ML estimates for materials that may not exist (not simulated directly)

ML-r2SCAN gives a-Fe55Si19B12C14 (remark: a learned potential made the glass) a formation energy E_f of 0.12 eV per atom.
ML-r2SCAN gives a-B71Ge15P14 (remark: a learned potential made the glass) a formation energy E_f of 0.09 eV per atom.